Estimated by a model fitted to DFT

formula & symmetry & system & method & migration barrier [eV] \\
\hline
zinc-blende ZnTe & - & diffusion of interstitial C, +2 charge state & surrogate hybrid DFT (HSE06) & 0.85 \\
La2O3 & P-3m1 & Se migration by the interstitial mechanism, hexagonal, charge -2 & ML-predicted DFT (r2SCAN) & 0.98 \\
monoclinic HfO$_{2}$ & - & diffusion of interstitial Cr, +1 charge state & ML-DFT (r2SCAN) & 2.84 \\
β-Ga$_{2}$O$_{3}$ & - & diffusion of interstitial Pd, neutral & ML-estimated DFT (r2SCAN) & 0.31 \\
ZnS & F-43m & F migration by the vacancy mechanism, zinc-blende, on S's site, paired with a vacancy of S, charge +1 & ML-DFT (r2SCAN) & 2.43 \\
hcp Ru & - & vacancy-mediated Cu diffusion on the Ru sublattice & ML-DFT (r2SCAN) & 2.07 \\
zinc-blende BAs & - & vacancy-mediated Ca diffusion on the B sublattice, neutral & surrogate hybrid DFT (HSE06) & 3.84 \\
CaF2 & Fm-3m & N migration by the interstitial mechanism, fluorite-type, charge -3 & ML-DFT (r2SCAN) & 1.4 \\
Si & Fd-3m & Cu migration by the interstitial mechanism, diamond-cubic, charge -1 & surrogate hybrid DFT (HSE06) & 0.55 \\
3C-SiC & - & diffusion of interstitial Ta, +3 charge state & estimated DFT (r2SCAN) & 2.29 \\
ordered zinc-blende InGaAs$_{2}$ & - & diffusion of interstitial Co, +3 charge state & ML-predicted hybrid DFT (HSE06) & 0.79 \\
ordered crystalline InGaZnO$_{4}$ & - & diffusion of interstitial Bi, +5 charge state & surrogate DFT (r2SCAN) & 2.09 \\
orthorhombic Si$_{2}$N$_{2}$O & - & vacancy-mediated As diffusion on the N sublattice, +3 charge state & ML-estimated DFT (r2SCAN) & 3.73 \\
α-quartz GeO$_{2}$ & - & diffusion of interstitial C, -2 charge state & estimated hybrid DFT (HSE06) & 1.81 \\
diamond-cubic C & - & diffusion of interstitial Zn, +2 charge state & surrogate hybrid DFT (HSE06) & 1.38 \\
θ-Al$_{2}$O$_{3}$ & - & diffusion of interstitial Se, neutral & ML-predicted DFT (r2SCAN) & 0.24 \\